Formula & Space group & System & Method & Remark & Trap level E$_{t}$ − E$_{v}$ (0/-1) [eV] \\
\hline
LuSbO$_{4}$ & P2/c, No. 13 & Mg replacing Lu ($\mathrm{Mg_{Lu}}$) & ML-DD-RSH-CAM & further charges may be stable & 2.0 \\
ZnMo$_{2}$S$_{7}$ & Pc, No. 7 & Mo-on-Zn antisite ($\mathrm{Mo_{Zn}}$) & ML-r2SCAN with HSE06 band edges & further charges may be stable & 1.5 \\
Zr$_{2}$Pd$_{2}$GaBi & I$\bar{4}$2d, No. 122 & Ga-site vacancy ($\mathrm{V_{Ga}}$) & ML-r2SCAN with HSE06 band edges & further charges may be stable & 0.5 \\
CsLa(SO$_{4}$)$_{2}$ & P2$_{1}$/c, No. 14 & Pd replacing O ($\mathrm{Pd_{O}}$) & ML-DD-RSH-CAM & further charges may be stable & 6.5 \\
BaMg$_{3}$TiN$_{4}$ & Cm, No. 8 & Mg-on-Ba antisite ($\mathrm{Mg_{Ba}}$) & ML-r2SCAN with HSE06 band edges & further charges may be stable & 3.0 \\
Sc$_{4}$In$_{2}$O$_{9}$ & P$\bar{3}$c1, No. 165 & Mg replacing Sc ($\mathrm{Mg_{Sc}}$) & ML-HSE06 hybrid DFT & further charges may be stable & 0.6 \\
Te & P3$_{1}$21, No. 152 & substitutional C impurity ($\mathrm{C_{Te}}$) & ML-HSE06 hybrid DFT & further charges may be stable & 0.3 \\
tetragonal strontium beryllium nitride (SrBe$_2$N$_2$) & #140 & lead on the nitrogen site & ML-r2SCAN with HSE06 band edges & further charges may be stable & 2.5 \\
CsSrP & P4/nmm, No. 129 & P-site vacancy ($\mathrm{V_{P}}$) & ML-r2SCAN with HSE06 band edges & further charges may be stable & 2.3 \\
Cu$_{2}$MgSiSeS$_{3}$ & Cm, No. 8 & N replacing Se ($\mathrm{N_{Se}}$) & ML-HSE06 hybrid DFT & further charges may be stable & 0.6 \\
Zn$_{2}$BeTe$_{3}$ & Cmc2$_{1}$, No. 36 & N replacing Te ($\mathrm{N_{Te}}$) & ML-HSE06 hybrid DFT & further charges may be stable & 0.1 \\
Cu$_{2}$MgGeTe$_{4}$ & I$\bar{4}$2m, No. 121 & W replacing Mg ($\mathrm{W_{Mg}}$) & ML-HSE06 hybrid DFT & further charges may be stable & 0.9 \\